These calculated values have been blurred a little, so none is exact.

Using approximate r2SCAN meta-GGA, we find that the E<sub>f</sub>^vac for diffusion of Ru-site Pd via Ru vacancies in Ru (P6<sub>3</sub>/mmc, hcp) is about 3.1 eV.
In the case of Y<sub>Hf</sub>-V<sub>O</sub> in ferroelectric orthorhombic HfO<sub>2</sub>, the E<sub>bind</sub> (positive if bound) for Fermi level at the conduction band minimum from approximate HSE06 hybrid DFT is -0.03 eV.
Turning to Mg0.375Cd0.125Zn0.5O/ZnO on ZnO(10−10) (remark: this method failed a lab check: barrier for holes), the approximate HSE06 with spin–orbit coupling E<sub>v</sub>(Mg<sub>0.375</sub>Cd<sub>0.125</sub>Zn<sub>0.5</sub>O) - E<sub>v</sub>(ZnO) amounts to -0.44 eV.
Checked the approximate PBE0 E<sub>bind</sub> (positive if bound) for Sb<sub>Sn</sub>[+1] + V<sub>Sn</sub>[0] → (Sb<sub>Sn</sub>–V<sub>Sn</sub>)[+1] for Sb<sub>Sn</sub>-V<sub>Sn</sub> in rutile O<sub>2</sub>Sn (remark: Sb_Sn–v_Sn(+1) can rearrange into a lower defect; the host may rearrange around Sb_Sn–v_Sn(+1); Sb_Sn–v_Sn can rearrange into a lower defect; v_Sn(0) can rearrange into a lower defect; the host may rearrange around v_Sn(0); v_Sn can rearrange into a lower defect) and got 0.1 eV.
According to approximate r2SCAN meta-GGA, the most negative segregation energy for Sn solute in Pt at 700 K equals about -0.41 eV.
The entry for F on O's site next to interstitial O in HfO2 (Pca21) (remark: the host may rearrange around F_O–O_i(+2); the host may rearrange around F_O–O_i(+1)) records the approximate PBE0 (+2/+1) CTL above the VBM as about 0.70 eV.
With the approximate r2SCAN meta-GGA functional, the segregation energy per defect for a Σ13(510) grain boundary in W with P in hole 1 works out to -3.3 eV.
Here the unrelaxed interfacial cleavage energy for 1L-HfSe<sub>2</sub> supported on Ta (100) is given by approximate r2SCAN+rVV10 as about 2.49 J/m2.
The highest transition-state energy among solute hops for diffusion of Ni-site Ti via Ni vacancies in Ni (Fm-3m, fcc), according to approximate r2SCAN meta-GGA, is about 0.02 eV.
For a system consisting of the N-on-As or N-on-P substitutional defect at the interface of In<sub>0.5</sub>Ga<sub>0.5</sub>As on (001) InP (0.72×10¹⁴ cm⁻²), the approximate r2SCAN meta-GGA ΔE<sub>seg</sub> (InP bulk → interface) is 0.00 eV.
Checked the approximate HSE06 hybrid DFT metastable (+3/+2) CTL above the VBM for N<sub>O</sub> in rhombohedral AlLaO<sub>3</sub> (R-3c) and got 1.37 eV.
For the highest transition-state energy among solute hops for Cl migration by the vacancy mechanism in La2O3 (P-3m1, hexagonal, on O's site, paired with a vacancy of O, charge +1) (remark: If the spin changes on the way, to 2 unpaired electrons, the barrier in r2SCAN could be as low as 2.40 eV; If the spin changes on the way, to 2 unpaired electrons, the barrier in HSE06 could be as low as 2.57 eV), the approximate r2SCAN meta-GGA value is about 1.76 eV.
